# Approximate values from a learned model for possibly hypothetical materials (not first-principles results)

VCl₃·6H₂O in No. 167 by ML-DFT (r2SCAN) -> hole effective mass mp* 16.6 m0
Cs₂K₄H₄Cl₂O in No. 129 by ML-r2SCAN+rVV10 -> hole effective mass mp* 4.5 m0
ScGeAsO₆ in No. 12 by ML-r2SCAN+U -> hole effective mass mp* 2.80 m0
Ca₄AlZnP₅ in No. 15 by ML-r2SCAN+rVV10 -> hole effective mass mp* 0.63 m0
MnGaSbO₆ in No. 102 by ML-r2SCAN+U -> hole effective mass mp* 1.83 m0
C7Br7NO2 in P21 by ML-r2SCAN+rVV10 -> hole effective mass mp* 5.5 m0
Ba2MgO4 in Pbcm by ML-DFT (r2SCAN) -> hole effective mass mp* 3.22 m0
C₁₀H₁₀Br₆CuN₂ in No. 2 by ML-r2SCAN+rVV10 -> hole effective mass mp* 9.3 m0